{"formula": "amorphous Si51Y39Ti10 oxide", "xc": "ML-r²SCAN", "remark": "a learned potential made the glass", "formation energy [eV/atom]": -3.29}
{"formula": "a-As32Ga6Se50Te12", "xc": "ML-r²SCAN+D3", "remark": "a learned potential made the glass", "formation energy [eV/atom]": -0.08}